Task: estimate the ML-r2SCAN with spin–orbit coupling result for Ba₂Mg₂As₂O (C2/m).
Answer: conduction band spin splitting parameter αc 0.0000 eV Å

Q: What does ML-r2SCAN+rVV10 give for CaIn₂As₂(101̄1) surface (R3̄m)?
A: The estimated Eg(surface) is 0.10 eV.

Task: estimate the ML-DFT-r2SCAN result for DyTm3O6 (Ibca).
Answer: V/N 14.3 Å³/atom

Q: What does ML-r2SCAN+rVV10 give for Fe₂WSe₄ (I4̄2m)?
A: The density of electronic states at εF is 0.144 per eV per atom.

Q: What does ML-r2SCAN with spin–orbit coupling give for BaCa(SeO4)2 (P-3m1)?
A: The spin-splitting energy ΔE (CB) is 0.0 meV.

Q: What does ML-DFT-r2SCAN give for Y3Zn6Ag3Pt2Au9 (P-62m)?
A: The V/N is 18.0 Å³/atom.

Q: What does ML-r2SCAN+rVV10 give for Y3Tm3In2S12 (R3) (at 300 K)?
A: The c-axis lattice thermal conductivity is 2.19 W/mK.

Q: What does ML-r2SCAN shifted to the HSE06 gap give for Ag₃Sc₃CeSe₈ (R3̄m)?
A: The c-axis refractive index at 589 nm is 3.39.

Q: What does ML-r2SCAN with HSE06 band edges give for a native selenium interstitial (Seᵢ) in Mg₅SeO₄ (I4/mmm) (in the growth limit that most favours this defect) (remark: further charges may be stable)?
A: The formation energy at the VBM for charge state -1 is 9.73 eV.

Task: estimate the ML-DFT-r2SCAN result for Y₆C₂O (C2/m).
Answer: hydrostatic bulk modulus 71 GPa

Task: estimate the ML-DFT-r2SCAN result for HfAlIr₂ (P4/mmm).
Answer: mean imaginary part of the interband dielectric function from 800 to 2500 nm 8.6

Task: estimate the ML-DFT-r2SCAN result for Mo3S5 (P21/c).
Answer: total density of states (TDOS) at EF 0.276 per eV per atom